Estimated by a model fitted to DFT

[ML-r2SCAN+rVV10] Cu₃VSe₄ (110)/PtP₂ (100): ideal work of separation = 1 J m⁻²
[ML-r2SCAN+rVV10] ScAl₃ (110)/AuSn (101̄1): ideal work of separation = 2.4 J m⁻²
[ML-r2SCAN+rVV10] Ba₂NF (011̄2)/ThO₂ (111): ideal work of separation = 0.3 J m⁻²
[ML-r2SCAN+rVV10] I4/mmm TiH2(112) on P6/mmm BaAg5(10-10): ideal work of separation = 1.6 J m⁻²